Estimates, from a fitted model

For each compound: ML-estimated formation enthalpy per atom [eV/atom]; ML-estimated volume per atom [Å³ per atom]; ML-estimated melting temperature T_m [K]; ML-estimated bulk modulus B [gigapascals]; ML-estimated coefficient of thermal conductivity [W/(m K)]
Ta<sub>5</sub>C<sub>4</sub> (tantalum carbide), -0.72 11.92 3358 310 25.3
Sn(VF<sub>6</sub>)F, -2.88 13.95 888 18 2.86
Cd5I6Cl4, -0.94 31.4 775 21 0.85
Yb-Fe compound YbFe<sub>2</sub>, -0.09 16.15 1359 100 13.5
Ga-Ag compound Ga<sub>2</sub>Ag, -0.04 17.74 562 80 60
Na<sub>2</sub>MgF<sub>4</sub> (sodium magnesium fluoride), -3.41 12.02 1184 58 4.94
Pr<sub>4</sub>O<sub>3</sub>NCl<sub>3</sub> [P6<sub>3</sub>mc], -3.13 19.19 1655 78 1.60
CrAs3, -0.17 17.54 1177 90 4.97
TbH3, -0.63 9.78 1385 90 6.2
La<sub>4</sub>Te (lanthanum telluride), -0.72 34.0 1643 41 7.9
Nb<sub>3</sub>O<sub>4</sub> (niobium oxide), -2.47 11.81 2106 220 5.7
NaH<sub>2</sub> (sodium hydride), -0.20 11.94 552 17 5.00
Li<sub>0.95</sub>Rb<sub>0.05</sub>H (lithium rubidium hydride), -0.42 9.66 809 28 6.3
scandium monoxide, -3.18 11.30 2720 170 36.9
NdZn3S4, -1.37 20.0 1548 70 1.56
calcium phosphide, -1.28 27.0 1817 48 3.87
CoAs<sub>0.4</sub>Sb<sub>0.6</sub> [Pnma], -0.25 15.44 1329 140 14.6
iron(III) iodide, -0.30 35.6 619 13 1.11
Al-Ga-Ni compound Al<sub>2</sub>GaNi, -0.41 14.69 1064 110 46.3
Cs<sub>4</sub>IrO<sub>4</sub> (cesium iridium oxide), -1.40 24.5 1007 28 0.86
K3MoO3P [Pmn21], -1.76 21.8 1114 25 1.42
K<sub>4</sub>PBr, -0.95 37.1 932 15 1.03
Hf-Sn compound HfSn<sub>3</sub>, -0.32 23.2 1242 80 26.0
GdCu0.26In1.74, -0.56 24.3 1400 67 15.5